Estimated by a model fitted to DFT

Y₂BiO₂(001)/Ba₂ZnN₂(110) interface | ML-r²SCAN+rVV10 (remark: this method failed a lab check: work of separation) | ideal work of separation 1.4 J/m2
Pm-3m TiRe(100) on Pm-3m ScAl3(100) | ML-r²SCAN+rVV10 | ideal work of separation 4.5 J/m2
Li₂PdO₂(011)/Ge(111) interface | ML-r²SCAN+rVV10 | ideal work of separation 0.6 J/m2
YH₂(110)/SrTl(110) interface | ML-r²SCAN+rVV10 | ideal work of separation 1.2 J/m2
Al₄C₃(0001)/MgPSe₃(0001) interface | ML-r²SCAN+rVV10 | ideal work of separation 0.4 J/m2
TmMg(100)/RbSmO₂(101̄4) interface | ML-r²SCAN+rVV10 (remark: this method failed a lab check: work of separation) | ideal work of separation 1.6 J/m2
SiTe₂(101̄0)/Zr₂InN(101̄0) interface | ML-r²SCAN+rVV10 | ideal work of separation 1.4 J/m2
NiB(010)/YAg(111) interface | ML-r²SCAN+rVV10 | ideal work of separation 2.7 J/m2
MoP₂(111)/MoSe₂(0001) interface | ML-r²SCAN+rVV10 (remark: this method failed a lab check: work of separation) | ideal work of separation 0.4 J/m2
Fe₂B(001)/PdGa(100) interface | ML-r²SCAN+rVV10 | ideal work of separation 3.2 J/m2
R-3m KHoS2(0001) on R-3m MgAl2Se4(0001) | ML-r²SCAN+rVV10 | ideal work of separation 0.2 J/m2
Ir₂Si(010)/cubic CdSe(110) interface | ML-r²SCAN+rVV10 (remark: this method failed a lab check: work of separation) | ideal work of separation 1.3 J/m2